Output of a DFT surrogate for known or invented materials:

Formula  Space group  Theory  Remark  Result
C$_{14}$H$_{8}$N$_{6}$O$_{2}$  P$\bar{1}$  ML-HSE06  -  estimated bandgap 3.16 eV
HfNi$_{2}$Si$_{2}$ on top of Cd$_{2}$SeTe(001)  -  ML-r2SCAN  -  interface energy 0.91 J/m²
intermetallic Ti$_{2}$Nb$_{4}$Mo$_{3}$  P$\bar{3}$m1  ML-r2SCAN  -  bulk elastic modulus 184 GPa
β-(Al$_{x}$Ga$_{1-x}$)$_{2}$O$_{3}$ (x = 0.75)/β-AlIn$_{x}$Ga$_{1-x}$O$_{3}$ (x = 0.25) heterostructure, pseudomorphic on β-Ga$_{2}$O$_{3}$(001)  -  an ML model of a dielectric-dependent hybrid+SOC  this method failed a lab check  valence band discontinuity ΔE$_{v}$ (positive if higher in β-Al$_{1.5}$Ga$_{0.5}$O$_{3}$) -0.14 eV